Properties predicted by machine learning for real and hypothetical materials (not first-principles results)

With ML-DFT (r2SCAN), we obtain for Pb in Pt at 700 K a free energy of segregation to grain boundaries of -0.56 eV.

Calculations on indium in silver at 850 K with ML-DFT (r2SCAN) yield a free energy of segregation to grain boundaries of -0.11 eV.

With ML-DFT (r2SCAN), we obtain for tantalum in nickel at 650 K a free energy of segregation to grain boundaries of -0.51 eV.

Calculations on Te in Cu at 400 K with ML-DFT (r2SCAN) yield a free energy of segregation to grain boundaries of -0.97 eV.

With ML-DFT (r2SCAN), we obtain for lithium in copper at 450 K a free energy of segregation to grain boundaries of -0.26 eV.

Calculations on fluorine in tantalum at 600 K with ML-DFT (r2SCAN) yield a free energy of segregation to grain boundaries of -1.43 eV.

Calculations on tin in ruthenium at 550 K with ML-DFT (r2SCAN) yield a free energy of segregation to grain boundaries of -0.70 eV.

With ML-DFT (r2SCAN), we obtain for Sr in Ni at 700 K a free energy of segregation to grain boundaries of -2.18 eV.